Estimates, from a fitted model

Columns: ML-estimated band gap [eV]; ML-estimated bulk modulus [GPa]; ML-estimated thermal conductivity [W/(m K)]
Ba₂LuSbO₆ = 4.3, 155, 4.23
LiInGe3Se8 = 2.2, 28.2, 0.85
Sr4Sb3HO8 = 3.0, 52, 1.34
CsGaGeSe₄ = 2.5, 18.3, 0.92
Cu₀.₀₅Li₀.₉₅FeO₂ = 2.0, 139, 7.1
Nd₁.₉₉Bi₀.₀₁Se₃ = 1.8, 75, 1.25
Zn₂.₄Cd₀.₆As₂ = 0.70, 63, 1.73
Ca₀.₉Mg₀.₁SiO₃ = 7.4, 102, 2.98
MgScCsS₃ = 3.1, 36.5, 1.48
Sb₃Ga₅TeGe = 0.70, 58, 5.1
NaY₂GaTe₃S₂ = 1.5, 39.5, 0.97
C4H19Cs19Hg7N3.98O0.02Se19 = 2.1, 14.6, 0.456
Rb₂In₃AgSe₆ = 1.7, 24.6, 0.59
PbP₂SeO₈ = 4.6, 48.9, 1.36
NdBiSeSO = 0.57, 67, 1.24
P₁₁Cu₃ (Cm) = 1.3, 77, 6.2
MnPr₀.₈La₁.₂O₄ = 2.9, 121, 2.12
Sr2Hg3Mg7O14 = 3.0, 110, 2.18
Tl₂Zn₀.₈Hg₂.₂S₄ = 2.0, 31.0, 0.418
Cd0.97Ni0.03S = 2.5, 61, 7.8
BeBi₂S₄ = 1.4, 35.8, 0.88
RbNbTe2O7 = 3.7, 38.3, 1.12
Ag₃Pt₆Hg₆S₁₀I₁₃ = 1.4, 27.2, 0.65
Cd₀.₉Ni₀.₁O = 2.3, 141, 4.20
Fe₂Mg₃Te₆O₁₈ = 2.8, 60, 1.96
Ge₂In₂Te₄S = 0.9, 30.6, 0.58
CsBa₁₅DySe₁₂S₅ = 3.1, 40.1, 1.26
Ru₀.₉₇Mo₀.₀₃Br₃ = 1.0, 16.3, 1.08
LiCl₀.₀₃I₀.₉₇O₃ = 4.3, 36.9, 1.02
Er₃SbFeS₇ = 1.1, 67, 1.09
Ca₄ErBi₃O₁₀ = 3.4, 67, 1.32
ZnMo₀.₇₂W₀.₂₈O₄ = 3.5, 91, 2.06